Surrogate-model predictions

Crystal; Theory; Remark; Work of separation [J/m^2]
I4/mcm Ta2Ni(110) on Pm-3m RuAl(110); ML-predicted r²SCAN+rVV10; -; 4.98
interface between Cu(001) and B-terminated MoB2(0001) (rhombohedral MoB2 structure); ML-predicted r²SCAN+rVV10; this method has passed no lab check, and failed one on pairs that react; 3.41
tetragonal CoSn2(101)/cubic VH2(111); ML-predicted r²SCAN+rVV10; -; 1.41
Fm-3m CaF2(111) on Pm-3m SrTiO3(100); ML-predicted r²SCAN+rVV10; -; 0.62
I41/amd Sn(101) on F-43m InAs(110); ML-predicted r²SCAN+rVV10; this method failed a lab check: work of separation; 0.78
orthorhombic MgTi2O5(110)/cubic SrO(100); ML-predicted r²SCAN+rVV10; -; 1.07
rhombohedral SrSn2As2(0001)/trigonal TiTe2(0001); ML-predicted r²SCAN+rVV10; -; 0.37
P6/mmm YCu5(11-21) on Pm-3m TmIn3(110); ML-predicted r²SCAN+rVV10; -; 2.45
cubic TiRu(111)/orthorhombic Cu3Al(001); ML-predicted r²SCAN+rVV10; -; 3.79
orthorhombic Pd7Se4(110)/orthorhombic MoGe2(001); ML-predicted r²SCAN+rVV10; -; 2.71
rhombohedral Ti2O3(0001)/cubic BaF2(111); ML-predicted r²SCAN+rVV10; this method failed a lab check: work of separation; 1.02
cubic CdO(100)/orthorhombic GeS(001); ML-predicted r²SCAN+rVV10; -; 0.76
rhombohedral PdCoO2(0001)/tetragonal Cu2CdGeSe4(001); ML-predicted r²SCAN+rVV10; this method failed a lab check: work of separation; 2.14
P-6m2 WN(10-10) on Pm-3m KNiF3(100); ML-predicted r²SCAN+rVV10; this method failed a lab check: work of separation; 1.14
Pd(001) on B-ended ZrB2(0001) (aluminium diboride structure); ML-predicted r²SCAN+rVV10; this method has passed no lab check, and failed one on pairs that react; 4.77
rhombohedral Bi4Se3(0001)/tetragonal Ca4P2O(001); ML-predicted r²SCAN+rVV10; this method failed a lab check: work of separation; 0.51
orthorhombic Ga(111)/orthorhombic Cu3Al(001); ML-predicted r²SCAN+rVV10; -; 2.2
trigonal TiSe2(0001)/cubic Na3OCl(100); ML-predicted r²SCAN+rVV10; this method failed a lab check: work of separation; 0.51
tetragonal NbGa3(112)/monoclinic Hf2Te(001); ML-predicted r²SCAN+rVV10; -; 1.7
hexagonal TaS2(0001)/cubic Na(100); ML-predicted r²SCAN+rVV10; -; 1.55
Fm-3m LaS(100) on Amm2 BaTiO3(010); ML-predicted r²SCAN+rVV10; this method failed a lab check: work of separation; 1.41
cubic Au(110)/monoclinic TaSe3(001); ML-predicted r²SCAN+rVV10; -; 1.08
orthorhombic Bi2S3(100)/orthorhombic Bi2SiO5(110); ML-predicted r²SCAN+rVV10; -; 0.44
P4/mmm TiAl(101) on Cmcm YGe(001); ML-predicted r²SCAN+rVV10; -; 2.21